Estimates for ideal, clean interfaces

crystal, method, remark, result
I4/mmm Ba4As2O(001) on Fd-3m Gd2Ti2O7(100), ML-predicted r2SCAN+rVV10, -, work per unit area to separate the interface into two free surfaces 1.18 J/m2
rhombohedral Zr3O (10-11)/hexagonal LaZn5 (10-10) interface, ML-predicted r2SCAN+rVV10, -, work per unit area to separate the interface into two free surfaces 2.85 J/m2
L12 ThRh3 (110)/orthorhombic Sr2Ta2O7 (010) interface, ML-predicted r2SCAN+rVV10, this method failed a lab check: work of separation, work per unit area to separate the interface into two free surfaces 1.53 J/m2
monoclinic Ir4Si5 (001)/cubic SnF3 (100) interface, ML-predicted r2SCAN+rVV10, this method failed a lab check: work of separation, work per unit area to separate the interface into two free surfaces 0.93 J/m2
hexagonal Pt2Ge (10-11)/monoclinic HfO2 (11-1) interface, ML-predicted r2SCAN+rVV10, this method failed a lab check: work of separation, work per unit area to separate the interface into two free surfaces 1.31 J/m2
hexagonal Ti (0001)/cubic VH2 (110) interface, ML-predicted r2SCAN+rVV10, -, work per unit area to separate the interface into two free surfaces 4.02 J/m2
cubic GaN (110)/rhombohedral TlSbTe2 (10-14) interface, ML-predicted r2SCAN+rVV10, -, work per unit area to separate the interface into two free surfaces 1.05 J/m2
bcc W (110)/hexagonal Ta2GaC (0001) interface, ML-predicted r2SCAN+rVV10, -, work per unit area to separate the interface into two free surfaces 5.86 J/m2
cubic LaSn3 (110)/ε-ZnO2H2 (001) interface, ML-predicted r2SCAN+rVV10, this method failed a lab check: work of separation, work per unit area to separate the interface into two free surfaces 1.18 J/m2
hexagonal LaGa2 (0001)/hexagonal SrAg5 (0001) interface, ML-predicted r2SCAN+rVV10, -, work per unit area to separate the interface into two free surfaces 2.01 J/m2
Nb (110) deposited on PbF2 (110), ML-predicted r2SCAN+rVV10, this method failed a lab check: a work of adhesion's change between two substrates, reversible work per unit area to separate the interface into two free surfaces 1.34 J/m2
TiSi2 (010) [Fddd]/orthorhombic ScAlN2 (010) [wurtzite (10-10)] interface, ML-predicted r2SCAN+rVV10, this method failed a lab check: work of separation, work per unit area to separate the interface into two free surfaces 1.96 J/m2
Pm-3m TiRe(100) on Fm-3m PbTe(111), ML-predicted r2SCAN+rVV10, this method failed a lab check: work of separation, work per unit area to separate the interface into two free surfaces 2.26 J/m2
Fm-3m TbN(100) on Pnma BaCl2(100), ML-predicted r2SCAN+rVV10, -, work per unit area to separate the interface into two free surfaces 0.46 J/m2
tetragonal HfH2 (101)/kesterite Cu2ZnSnS4 (100) interface, ML-predicted r2SCAN+rVV10, this method failed a lab check: work of separation, work per unit area to separate the interface into two free surfaces 1.74 J/m2
β′-TaRu (101)/fcc Co (100) interface, ML-predicted r2SCAN+rVV10, -, work per unit area to separate the interface into two free surfaces 4.99 J/m2